Approximate values from a learned model for known or invented materials (not calculations).

Compound & Symmetry & System & Functional & Remark & Ionisation energy [eV] \\
\hline
YAg2InO4 & P-3m1 & (10-13) surface & ML-r²SCAN+rVV10 & - & 5.09 \\
orthorhombic GeO2 & Pnma, No. 62 & (001) face & ML-r²SCAN & - & 8.24 \\
Na3BiSe3 & P213 & (210) surface & ML-r²SCAN & - & 4.61 \\
tetragonal CaMoO4 & I41/a, No. 88 & (101) face & ML-r²SCAN+rVV10 & - & 6.60 \\
tetragonal Al2KO6Sb & I4/mmm, No. 139 & (112) face & ML-r²SCAN & - & 5.88 \\
triclinic Cu11O26P6 & P-1, No. 2 & (1-10) face & ML-r²SCAN+U & - & 6.96 \\
Ba3Ga3N5 & P-1 & (10-1) surface & ML-r²SCAN & - & 2.10 \\
triclinic CaEuLaNbO6 & P-1, No. 2 & (01-1) face & ML-r²SCAN & - & 2.03 \\
triclinic CrO12Ti6 & P-1, No. 2 & (111) face & ML-r²SCAN & - & 4.06 \\
rhombohedral Cs2GeSe4Zn & R-3m, No. 166 & (02-21) face & ML-r²SCAN+rVV10 & - & 4.51 \\
rhombohedral CuH12ReSrY2 & R3m, No. 160 & (11-20) face & ML-r²SCAN & - & 3.86 \\
tetragonal BaCuFS & P4/nmm, No. 129 & (102) face & ML-r²SCAN+rVV10 & - & 3.05 \\
trigonal As2FeK3O6 & P-3m1, No. 164 & (0001) face & ML-r²SCAN+U+rVV10 & - & 3.42 \\
trigonal K2NiO6Te & P-3m1, No. 164 & (0001) face & ML-r²SCAN+U & - & 4.66 \\
orthorhombic MnO5Tl3 & Cmcm, No. 63 & (001) face & ML-r²SCAN+U+rVV10 & - & 5.41 \\
orthorhombic In11N12Sm & Cmc21, No. 36 & (010) face & ML-r²SCAN+rVV10 & 4f levels left out & 5.11 \\
orthorhombic Fe2S4Sr & Cccm, No. 66 & (011) face & ML-r²SCAN & - & 6.08 \\
rhombohedral Cl23Cs6Ge7H12P3 & R3m, No. 160 & (11-23) face & ML-r²SCAN+rVV10 & - & 5.49 \\
triclinic As2Ba3O4Se4 & P-1, No. 2 & (100) face & ML-r²SCAN & - & 5.10 \\
tetragonal O6Pb2Zr & P42/mnm, No. 136 & (100) face & ML-r²SCAN & - & 7.64 \\
monoclinic CdI2O6 & P21/c, No. 14 & (001) face & ML-r²SCAN+U & - & 6.87 \\
triclinic La8N14OSi5 & P-1, No. 2 & (111) face & ML-r²SCAN & - & 3.50 \\
monoclinic La2O11Ti4 & C2/c, No. 15 & (010) face & ML-r²SCAN & - & 6.78 \\
orthorhombic CrGeN4Zn2 & Pmn21, No. 31 & (010) face & ML-r²SCAN & - & 4.55 \\